cubic Ca7 Te8 Zn1 in F-43m | ML-r2SCAN | high-frequency dielectric constant ε∞ (r2SCAN): 4.4
P42/mnm ZnF2(100) on R-3m TlErS2(0001) | ML-r2SCAN+rVV10 with HSE06 band edges (remark: 4f levels left out) | barrier height for holes going from ZnF2 to TlErS2: -5.6 eV
amorphous 33.6Al2O3–19.1Y2O3–36.6SiO2–10.7TiO2 (mol%) | an ML model of a learned potential | specific mass: 3.4 g/cm³
monoclinic Ir3 La1 O6 in C2/m | ML-r2SCAN | orientation-averaged linear expansion coefficient α(300 K): 4 ppm/°C
AlAs1−xSbx (x = 0.3125)/In0.125Al0.875As0.5Sb0.5, coherently strained to (001)-oriented AlP | ML-HSE06 + SOC (remark: this method failed a lab check) | barrier height for electrons going from AlAs0.6875Sb0.3125 to In0.125Al0.875As0.5Sb0.5: 0.0 eV
monoclinic In2 Na3 S4 Te2 Tm1 in P2/c | ML-r2SCAN | ion-clamped dielectric constant: 6.3
monoclinic K1 S3 Tl1 Zr1 in P2_1, Br at the S position | ML-r2SCAN+rVV10 with HSE06 band edges (remark: further charges may be stable) | trap level Et − Ev (+/0): 1.9 eV
orthorhombic Cd1 Hg1 Pt4 Y1 in Cmmm, (010) facet | ML-r2SCAN | surface energy γ: 0.8 J/m²
cubic Ge1 O8 Sn6 in F-43m | ML-r2SCAN+rVV10 | E_form: -1.5 eV/atom
In2Po3 in Imm2, neutral In vacancy, In-rich | ML-r2SCAN+rVV10 | formation enthalpy: 1.7 eV
monoclinic Lu1 Mg6 Mn1 O15 V3 in C2/m | ML-r2SCAN+U | electron effective mass: 9 m0
GaBe on amorphous Al2O3 | ML-r2SCAN (remark: a learned potential made the glass) | unrelaxed work of adhesion: 1.6 J/m²
monoclinic Bi2 Cu2 O5 in Cm | ML-HSE06 | estimated band gap: 2.5 eV
amorphous Ta65Zr15Al11La9 oxide | ML-r2SCAN (remark: a learned potential made the glass) | static k value: 18
monoclinic O4 Rh1 Sb1 in P2_1/c | ML-r2SCANh | estimated band gap: 1.9 eV
film of Fm-3m CaSe(100) on Cmme Pb2OClF(010) | ML-r2SCAN+rVV10 (remark: this method failed a lab check) | separation work: 0.4 J/m²
monoclinic Bi1 F1 Sr2 in P2_1/c, Sm at the Sr position | ML-HSE06 (remark: further charges may be stable; 4f levels left out) | trap level Et − Ev (+/0): 1.4 eV
orthorhombic B2 Na1 Se3 in Cmcm | ML-r2SCAN and HSE06 | ion-clamped dielectric constant: 4.6
RbBiS2 in Fd-3m, (100) surface | ML-r2SCAN+rVV10 | surface energy γ: 0.3 J/m²
Ir50Pt30B14Ta6 amorphous alloy | ML-r2SCAN (remark: a learned potential made the glass) | gravimetric density: 16.2 g/cm³
tetragonal Mg15 Ni1 O16 in P4/mmm | ML-r2SCAN+U | E_form: -2.9 eV/atom
Fm-3m BaS(100) on I222 Ag2BaSnSe4(010) | ML-r2SCAN+rVV10 with HSE06 band edges | barrier height for holes going from BaS to Ag2BaSnSe4: -1.0 eV
film of Pnnm Zr2Se(100) on P6_3/mmc Tc(0001), coincidence cell 2 | ML-r2SCAN+rVV10 (remark: this method failed a lab check) | separation work: 3.0 J/m²
amorphous Hf47Ti24Ir21Si8 oxide | ML-r2SCAN (remark: a learned potential made the glass) | static k value: 18